Output of a DFT surrogate for known or invented materials (not calculations).

With ML-r2SCAN+rVV10, we obtain for Pb2O3(10-2) (P21/c) on a MoO2(10-1) (P21/c) substrate, lattice match 2 (remark: this method failed a lab check) a work of separation of 1.46 J/m². With ML-DFT (r2SCAN), we obtain for a (001) slab of BNbRu in P21/c, no. 14 a surface energy of 3.13 J/m2. Calculations on a (110) slab of La2O5Re in I4/m, no. 87 with ML-DFT (r2SCAN) yield an ionization energy of 3.65 eV. Calculations on C15H8ClN2O3Re in C2/m with ML-r2SCAN+rVV10 yield a shear modulus of 5.4 GPa. Calculations on a selenium antisite on the zinc site in Sb2Se6Zn3 in I-43m, no. 217 with ML-hybrid DFT (HSE06) (remark: further charges may be stable) yield a transition level above valence band (0/-1) of 1.45 eV. Calculations on a neutral missing silver atom in Ag5Al3Au2Pd2 in P-1, no. 2 (Ag-rich conditions) with ML-DFT (r2SCAN) yield a formation energy of 0.60 eV. With ML-r2SCAN+rVV10, we obtain for Sb(0001) bonded to B-terminated Ta2B(001) (CuAl2 type) (remark: this method failed a lab check) a work of separation of 1.40 J/m². Calculations on Rh2Sn on 6H-SiC(0001) with ML-r2SCAN with HSE06 band edges (remark: this method failed a lab check) yield an electron barrier of 1.19 eV.